Estimates from a network trained on simulations for materials that may not exist (not simulated directly):

According to ML-r2SCAN with HSE06 band edges, the point defect V$_\text{Mo}$ in LaMoSbO$_6$ (space group P$\bar{4}$2$_1$m, no. 113) (in the growth that favours it most) (remark: further charges may be stable) has a defect formation enthalpy with the Fermi energy at midgap of 4.6 eV. At the ML-r²SCAN level, the IrNi/a-ZrO$_2$ interface, with 7 O/nm² at the interface (remark: a learned potential made the glass) shows a W$_{sep}$ (unrelaxed) of 2.3 J m-2. At the ML-r2SCAN+rVV10 level, HfO$_2$ (110) (Fm$\bar{3}$m)/Cs$_2$TeCl$_6$ (100) (Fm$\bar{3}$m), lattice match 3 (remark: this method failed a lab check) shows an ideal work of separation (W$_{sep}$) of 0.4 J m-2. According to ML-r²SCAN, La$_6$Y$_6$Ta$_2$CuSi$_{14}$ (space group P6$_3$/mmc, no. 194) has a ΔE$_f$ of -0.8 eV atom⁻¹. At the ML-HSE level, Be$_{13}$ZnP$_3$Au$_3$S$_{18}$ (space group R$\bar{3}$m, no. 166) shows an estimated bandgap of 1.9 eV. According to ML-r²SCAN, a neutral O vacancy in KU3Ga13N11O11 (space group P63mc) (O-rich) has a formation enthalpy of 4.5 eV. According to ML-r2SCAN with HSE06 band edges, the point defect N$_\text{O}$ in Ga$_4$TiO$_8$ (space group C2/m, no. 12) (in the growth that favours it most) (remark: further charges may be stable) has a defect formation enthalpy with the Fermi energy at midgap of 2.3 eV. According to ML-r2SCAN+U, Al$_3$O$_4$ (space group P2$_1$/m, no. 11) has an orientation-averaged linear expansion coefficient α(300 K) of 6 ×10⁻⁶ K⁻¹.